crystal & symmetry & case & theory & remark & result \\
\hline
amorphous 29.9Ta$_{2}$O$_{5}$-45.5SiO$_{2}$-24.7TiO$_{2}$ (mol%) & - & - & ML-r²SCAN with HSE06's shift & a learned potential made the glass; this method failed a lab check & predicted optical gap E$_{opt}$ from Tauc extrapolation 4.6 eV \\
AlSb/Ga$_{0.4375}$Al$_{0.5625}$Sb heterojunction grown on In$_{0.25}$Ga$_{0.75}$Sb(001) & - & - & ML-HSE06+SOC & this method failed a lab check & conduction-band offset (Al$_{0.5625}$Ga$_{0.4375}$Sb minus AlSb) -0.1 eV \\
orthorhombic O$_{6}$SmY$_{3}$ & Pmma & - & ML-HSE06 & 4f levels left out & predicted E$_{g}$ 4.8 eV \\
amorphous As$_{58}$Si$_{9}$Te$_{33}$ & - & - & ML-r²SCAN+D3 & a learned potential made the glass & predicted gap without tail states 1.2 eV \\
amorphous 88.3ZnO-8.4P$_{2}$O$_{5}$-3.4Al$_{2}$O$_{3}$ (mol%) & - & - & ML-r²SCAN+rVV10 & a learned potential made the glass & Young's modulus (Y) 84 GPa \\
triclinic CrCuO$_{4}$Ti & P$\bar{1}$ & - & ML-r²SCAN+U & - & formation energy -2.3 eV/atom \\
In$_{0.3125}$Ga$_{0.6875}$As$_{0.75}$Sb$_{0.25}$/In$_{0.3125}$Al$_{0.6875}$As$_{0.5}$Sb$_{0.5}$ heterojunction grown on InAs(001) & - & - & ML-HSE06+SOC & this method failed a lab check & valence-band offset (In$_{0.3125}$Ga$_{0.6875}$As$_{0.75}$Sb$_{0.25}$ minus In$_{0.3125}$Al$_{0.6875}$As$_{0.5}$Sb$_{0.5}$) 0.3 eV \\
tetragonal Cu$_{24}$Hf$_{3}$In$_{3}$Rh$_{3}$Ta$_{2}$ & P4bm & - & ML-r2SCAN & - & ω$_{p}$ 3.0 eV \\
orthorhombic B$_{6}$NaSn & Cmce & - & ML-r2SCAN & - & B$_{0}$ 130 GPa \\
orthorhombic Ge$_{6}$N$_{8}$Sr & Cmm2 & - & ML-r2SCAN & - & elastic shear modulus 75 GPa \\
Ag(001) on Y2Si2O7(110) (thortveitite structure) & - & - & ML-r²SCAN+rVV10 & this method failed a lab check & ideal work of separation 0.7 J/m^2 \\
alpha-SV$_{3}$ & - & point defect $\mathrm{v_{S}}^{×}$, S-rich chemical potentials & ML-r2SCAN & - & formation energy E$_{f}$ 4.0 eV \\
Co3SbAs2 & P63mc & (11-23) surface & an ML model of the study of adsorption in HSE06+D4 (starting from r²SCAN's structures) & - & ΔE$_{ads}$(OH) at the HSE06-D4 level -0.1 eV \\
monoclinic BiP$_{2}$Te$_{3}$Y$_{6}$ & C2/m & - & ML-r²SCAN+rVV10 & - & elastic shear modulus 46 GPa \\
rhombohedral Br$_{6}$Cl$_{6}$HfMo$_{6}$S$_{14}$ & R$\bar{3}$m & - & ML-r2SCAN & - & elastic shear modulus 8 GPa \\
RbZn2Cd4InHg4Te12 & R3m & - & ML-r2SCAN & - & predicted E$_{g}$ 0.4 eV \\